ML estimates for known or invented materials (not calculations).

HfZrNi$_2$Sn$_2$ (Pm) was studied in ML-DFT-r2SCAN, where its hole eff. mass equals 0.85 m_0.